Surrogate-model predictions

Within ML-r²SCAN+rVV10, cubic TaC(100) with a hexagonal Nb2GaC(0001) overlayer is found to have an ideal work of separation (W_sep) of 3.92 J m-2.

Within ML-r²SCAN+rVV10, cubic BeS(110) with a L12 ThRh3(110) overlayer (remark: this method failed a lab check: work of separation) is found to have an ideal work of separation (W_sep) of 1.82 J m-2.

W(110) on top of LiGaO2(010) was studied in ML-r²SCAN+rVV10 (remark: this method failed a lab check: a work of adhesion's change between two substrates), where its separation work equals 2.25 J m-2.

hexagonal MnBi(10-10) with an orthorhombic Hf3AlN(001) overlayer was studied in ML-r²SCAN+rVV10, where its ideal work of separation (W_sep) equals 1.83 J m-2.

Within ML-r²SCAN+rVV10, Sr(001) on VC(110) (rock salt structure) (remark: this method has passed no lab check, and failed one on pairs that react) is found to have a separation work of 2.46 J m-2.

Within ML-r²SCAN+rVV10, hexagonal Nd(0001) with a FeB-type TiB(101) overlayer is found to have an ideal work of separation (W_sep) of 2.94 J m-2.

cubic La(111) with a tetragonal FePt(101) overlayer was studied in ML-r²SCAN+rVV10, where its ideal work of separation (W_sep) equals 3.54 J m-2.

cubic ScPtSb(110) with a cubic Mg2Si(110) overlayer was studied in ML-r²SCAN+rVV10, where its ideal work of separation (W_sep) equals 2.09 J m-2.

body-centered cubic Nb(110) with a hexagonal TiSe(10-10) overlayer was studied in ML-r²SCAN+rVV10, where its ideal work of separation (W_sep) equals 2.58 J m-2.

trigonal TiSe2(0001) with a hexagonal Be(0001) overlayer was studied in ML-r²SCAN+rVV10, where its ideal work of separation (W_sep) equals 0.41 J m-2.

F-43m ScPdSb(110) on P42/mnm SnO2(110) was studied in ML-r²SCAN+rVV10, where its ideal work of separation (W_sep) equals 1.66 J m-2.

cubic Nb3Sn(100) with a hexagonal LaCu2(0001) overlayer was studied in ML-r²SCAN+rVV10, where its ideal work of separation (W_sep) equals 3.36 J m-2.